According to ML-r2SCAN with HSE06 band edges, an yttrium-site vacancy (V_Y) in CaO9Ta2Y2 (Cmc2_1) (at the defect's most favorable μ limit) (remark: further charges may be stable) has a formation energy with the Fermi level at midgap of 1.92 eV. At the ML-r2SCAN with HSE06 band edges level, a hydrogen interstitial defect (H_i) in BaO3Ti (R3m) (at the defect's most favorable μ limit) (remark: further charges may be stable) shows a formation energy with the Fermi level at midgap of 0.61 eV. According to ML-r2SCAN with HSE06 band edges, a lithium-for-cadmium substitution (Li_Cd) in BeCdS2 (Pna2_1) (at the defect's most favorable μ limit) (remark: further charges may be stable) has a formation energy with the Fermi level at midgap of -0.21 eV. According to ML-r2SCAN with HSE06 band edges, a silicon-site vacancy (V_Si) in Ag3P7Si (P2_1/m) (at the defect's most favorable μ limit) (remark: further charges may be stable) has a formation energy with the Fermi level at midgap of 1.96 eV. At the ML-r2SCAN with HSE06 band edges level, a hydrogen interstitial defect (H_i) in As2CsInMg (C2/m) (at the defect's most favorable μ limit) (remark: further charges may be stable) shows a formation energy with the Fermi level at midgap of 1.22 eV. At the ML-r2SCAN with HSE06 band edges level, a zinc-for-oxygen substitution (Zn_O) in Na3O3Sb (I-43m) (at the defect's most favorable μ limit) (remark: further charges may be stable) shows a formation energy with the Fermi level at midgap of 3.02 eV. At the ML model of the study of a defect (r2SCAN, against HSE06's band edges) level, an iron-for-zinc substitution (Fe_Zn) in O4TeZn (P2/c) (remark: further charges may be stable) shows a formation energy of the defect with the Fermi level at mid-gap, under growth conditions that favour it of -0.71 eV. According to ML-r2SCAN with HSE06 band edges, a cerium-for-lutetium substitution (Ce_Lu) in pyrochlore Lu2O7Sn2 (at the defect's most favorable μ limit) (remark: further charges may be stable) has a formation energy with the Fermi level at midgap of -0.20 eV. According to ML-r2SCAN+rVV10 with HSE06 band edges, interstitial H in SrCa2AlIn2P5 (P1) (in the growth that favours it most) (remark: further charges may be stable) has a formation energy with the Fermi level at midgap of 1.23 eV. According to ML-r2SCAN+rVV10 with HSE06 band edges, a nitrogen-for-tellurium substitution (N_Te) in MoTe2 (P-6m2) (at the defect's most favorable μ limit) (remark: further charges may be stable) has a formation energy with the Fermi level at midgap of 1.48 eV. At the ML model of the study of a defect (r2SCAN+rVV10, against HSE06's band edges) level, interstitial C in AgZnInSe3 (Cm) (remark: further charges may be stable) shows a formation energy of the defect with the Fermi level at mid-gap, under growth conditions that favour it of 4.49 eV. According to ML-r2SCAN with HSE06 band edges, a silver-for-zinc substitution (Ag_Zn) in SSeZn2 (Cm) (at the defect's most favorable μ limit) (remark: further charges may be stable) has a formation energy with the Fermi level at midgap of 0.24 eV. At the ML-r2SCAN+rVV10 with HSE06 band edges level, magnesium on the mercury site (Mg_Hg) in HgMg3S4 (P-43m) (at the defect's most favorable μ limit) (remark: further charges may be stable) shows a formation energy with the Fermi level at midgap of -0.04 eV. According to ML-r2SCAN+rVV10 with HSE06 band edges, a manganese-for-cobalt substitution (Mn_Co) in Ce2CoSe4 (Pc) (at the defect's most favorable μ limit) (remark: further charges may be stable) has a formation energy with the Fermi level at midgap of 0.13 eV. According to ML-r2SCAN with HSE06 band edges, Ti on Tb's site in Tb3CuSiSe7 (P63) (in the growth that favours it most) (remark: further charges may be stable) has a formation energy with the Fermi level at midgap of 1.25 eV. According to ML-r2SCAN with HSE06 band edges, interstitial fluorine (F_i) in F4Zr (P2_1/c) (at the defect's most favorable μ limit) (remark: further charges may be stable) has a formation energy with the Fermi level at midgap of 1.05 eV.